Learned estimates of DFT results for possibly hypothetical materials (not simulated directly).

We ran ML-r2SCAN on YSc2ZrAs4 (space group P2/m) and found that its least unscreened plasma energy over polarisations is 3.89 eV.
We ran ML-r2SCAN on Y5CuNi4 (space group P4/mmm, #123) and found that its least unscreened plasma energy over polarisations is 4.87 eV.
We ran ML-r2SCAN on Y5ScCu4 (space group P4/mmm, #123) and found that its least unscreened plasma energy over polarisations is 2.39 eV.
When MgRuGe (space group P4/nmm, #129) is calculated with ML-r2SCAN, the least unscreened plasma energy over polarisations is 1.72 eV.
We ran ML-r2SCAN+rVV10 on La6As2Te3Se (space group C2/m, #12) and found that its least unscreened plasma energy over polarisations is 2.47 eV.
When Rh3C (space group R-3c) is calculated with ML-r2SCAN, the least unscreened plasma energy over polarisations is 4.55 eV.
When Hf6P3O2Cl (space group C2/m, #12) is calculated with ML-r2SCAN, the least unscreened plasma energy over polarisations is 1.63 eV.
We ran ML-r2SCAN on Ni4PdRuRhS (space group P4/mmm, #123) and found that its least unscreened plasma energy over polarisations is 3.30 eV.
When Hf2AgAu (space group P4mm) is calculated with ML-r2SCAN, the least unscreened plasma energy over polarisations is 3.81 eV.
We ran ML-r2SCAN on Ca4HfZnNi6 (space group C2/m, #12) and found that its least unscreened plasma energy over polarisations is 2.50 eV.
We ran ML-r2SCAN+rVV10 on Y4MgBi3Te5 (space group Imm2) and found that its least unscreened plasma energy over polarisations is 0.38 eV.
When La2AuSi (space group P2_1/m, #11) is calculated with ML-r2SCAN, the least unscreened plasma energy over polarisations is 2.08 eV.
When V2RhPd2 (space group C2/m, #12) is calculated with ML-r2SCAN, the least unscreened plasma energy over polarisations is 2.33 eV.
When As3Ir4Si4 (space group Immm, #71) is calculated with ML-r2SCAN, the least unscreened plasma energy over polarisations is 2.14 eV.
We ran ML-r2SCAN+rVV10 on CeScSn (space group I4/mmm, #139) and found that its least unscreened plasma energy over polarisations is 1.18 eV.
We ran ML-r2SCAN on Ba12CaTiCu4 (space group R32, #155) and found that its least unscreened plasma energy over polarisations is 1.15 eV.
When La2Rh2In (space group Cmmm, #65) is calculated with ML-r2SCAN, the least unscreened plasma energy over polarisations is 2.91 eV.
We ran ML-r2SCAN on Nb4CuAgRu2 (space group Pmma, #51) and found that its least unscreened plasma energy over polarisations is 3.04 eV.
When Nb3W (space group Pmma) is calculated with ML-r2SCAN, the least unscreened plasma energy over polarisations is 7.03 eV.
We ran ML-r2SCAN on ScAu8Zn2 (space group C2/m, #12) and found that its least unscreened plasma energy over polarisations is 4.18 eV.
We ran ML-r2SCAN on Mg7Ga4 (space group P-6m2, #187) and found that its least unscreened plasma energy over polarisations is 4.00 eV.
When CuIn6Ga5 (space group Cmmm) is calculated with ML-r2SCAN, the least unscreened plasma energy over polarisations is 8.31 eV.
We ran ML-r2SCAN on Nb2Al2Fe9BiRu2 (space group P1) and found that its least unscreened plasma energy over polarisations is 2.03 eV.
We ran ML-r2SCAN on Y6In2Ga (space group I4_1/amd, #141) and found that its least unscreened plasma energy over polarisations is 1.29 eV.
When Sc2Fe3Al (space group Cccm, #66) is calculated with ML-r2SCAN, the least unscreened plasma energy over polarisations is 2.04 eV.
When Y3Pt2Ag4 (space group C2/m, #12) is calculated with ML-r2SCAN, the least unscreened plasma energy over polarisations is 3.28 eV.
We ran ML-r2SCAN on La3Sc4Co6Si2Ru3 (space group P6/mmm, #191) and found that its least unscreened plasma energy over polarisations is 1.60 eV.
We ran ML-r2SCAN on HfMnPd4 (space group C2/m, #12) and found that its least unscreened plasma energy over polarisations is 3.66 eV.
We ran ML-r2SCAN on ZrGa7Si2 (space group I4/mmm, #139) and found that its least unscreened plasma energy over polarisations is 5.39 eV.
When SmSbTe (space group P4/nmm) is calculated with ML-r2SCAN+rVV10, the least unscreened plasma energy over polarisations is 0.84 eV.
We ran ML-r2SCAN on YZr2Zn2 (space group Cmcm, #63) and found that its least unscreened plasma energy over polarisations is 1.64 eV.
When Sr2GaBi5 (space group I4mm) is calculated with ML-r2SCAN+rVV10, the least unscreened plasma energy over polarisations is 4.25 eV.